Output of a DFT surrogate for materials that may not exist:

## GaZr on amorphous ZrO2
ML-r²SCAN results
remark: a learned potential made the glass
unrelaxed work of separation: 2.73 J/m²

## MgNiO3 in P6_3/mmc, no. 194
ML-r²SCAN+U results
mean electron mass: 1.34 m_e